Predictions of a model fitted to DFT for known or invented materials (not first-principles results):

* Ta$_{3}$Mo (Fm$\bar{3}$m): ML-r²SCAN electron-phonon resistivity at 300 K 10 uOhm cm
* Zr$_{4}$Sc$_{2}$Zn$_{5}$Pd$_{7}$ (P3m1): ML-PBEsol+SOC electron-phonon resistivity at 300 K 86 uOhm cm
* Mg$_{4}$Pd$_{9}$Al$_{24}$ (Pnnm): ML-PBEsol electron-phonon resistivity at 300 K 19 uOhm cm
* CsSc8TiCu2Pd2 (P21/m): ML-r²SCAN electron-phonon resistivity at 300 K 132 uOhm cm
* dimolybdenum phosphide (Pnnm): ML-r²SCAN electron-phonon resistivity at 300 K 58 uOhm cm
* TaNi$_{5}$Sn$_{2}$ (P$\bar{4}$m2): ML-r²SCAN electron-phonon resistivity at 300 K 55 uOhm cm
* CaSi$_{3}$ (Pm$\bar{3}$m): ML-PBEsol+SOC electron-phonon resistivity at 300 K 23 uOhm cm
* BaNi$_{2}$Cu (Fmmm): ML-r²SCAN electron-phonon resistivity at 300 K 21 uOhm cm
* Hf$_{2}$ZrSi (Cmcm): ML-r²SCAN electron-phonon resistivity at 300 K 48 uOhm cm
* Sc$_{2}$Al$_{4}$C$_{5}$ (R$\bar{3}$m): ML-r²SCAN electron-phonon resistivity at 300 K 44 uOhm cm
* CeHf$_{2}$PaC$_{4}$ (P$\bar{4}$): ML-r²SCAN electron-phonon resistivity at 300 K 61 uOhm cm
* TaMn$_{2}$Ge$_{2}$ (I4/mmm): ML-PBEsol electron-phonon resistivity at 300 K 54 uOhm cm
* HfTe (Pnma): ML-PBEsol+SOC electron-phonon resistivity at 300 K 71 uOhm cm
* LaAuSn (P6$_{3}$mc): ML-r²SCAN electron-phonon resistivity at 300 K 77 uOhm cm
* Ti$_{2}$Ni$_{2}$IrCuAl$_{2}$ (P$\bar{4}$m2): ML-r²SCAN electron-phonon resistivity at 300 K 56 uOhm cm
* manganese monoboride (Cmcm): ML-r²SCAN electron-phonon resistivity at 300 K 18 uOhm cm
* Ni$_{15}$AlSn$_{4}$ (P4/mmm): ML-r²SCAN electron-phonon resistivity at 300 K 42 uOhm cm
* Hf$_{5}$Te$_{6}$ (P$\bar{3}$m1): ML-r²SCAN electron-phonon resistivity at 300 K 137 uOhm cm
* Ta$_{4}$SiS$_{8}$ (P6$_{3}$/mmc): ML-PBEsol+SOC electron-phonon resistivity at 300 K 88 uOhm cm
* ZnLa$_{4}$Se$_{5}$ (R$\bar{3}$m): ML-r²SCAN electron-phonon resistivity at 300 K 91 uOhm cm
* MgTa7TiAlW (P4/nmm): ML-r²SCAN electron-phonon resistivity at 300 K 61 uOhm cm
* Pt$_{2}$Bi (Fd$\bar{3}$m): ML-r²SCAN electron-phonon resistivity at 300 K 62 uOhm cm
* V$_{5}$W$_{4}$Mo (P4/mmm): ML-r²SCAN electron-phonon resistivity at 300 K 9 uOhm cm
* Hf$_{3}$Sc$_{4}$SiB$_{2}$ (Fddd): ML-PBEsol electron-phonon resistivity at 300 K 133 uOhm cm
* platinum monoboride (Cmcm): ML-r²SCAN electron-phonon resistivity at 300 K 13 uOhm cm
* Ti$_{2}$Ta$_{8}$Ir (P2/m): ML-r²SCAN electron-phonon resistivity at 300 K 46 uOhm cm
* Zr$_{9}$Sc$_{4}$BC$_{6}$Cl$_{12}$ (Pbam): ML-r²SCAN electron-phonon resistivity at 300 K 63 uOhm cm
* Bi$_{2}$ScO$_{6}$ (P$\bar{6}$2m): ML-r²SCAN electron-phonon resistivity at 300 K 66 uOhm cm
* Ca$_{4}$Cd$_{3}$Tl (I4/mmm): ML-PBEsol electron-phonon resistivity at 300 K 18 uOhm cm
* LuB$_{2}$C$_{2}$ (P4/mbm): ML-r²SCAN electron-phonon resistivity at 300 K 17 uOhm cm
* ScZrN2 (Cmmm): ML-PBEsol+SOC electron-phonon resistivity at 300 K 10 uOhm cm
* Ta$_{2}$AuTcNi$_{2}$H$_{4}$ (P3m1): ML-r²SCAN electron-phonon resistivity at 300 K 32 uOhm cm